Neural-network predictions for materials that may not exist:

| compound | space group | method | small-sphere absorption in water over the 400–700 nm range [μm²/μm³] |
|---|---|---|---|
| Sc2GaLi3 | I41/amd | ML-r²SCAN | 24 |
| TiB6Os4Pd | P1 | ML-r²SCAN | 10 |
| orthorhombic Sr8Al2ZnFe6 | Amm2 | ML-r²SCAN | 26 |
| orthorhombic Zr3Te | Pnma | ML-r²SCAN | 14 |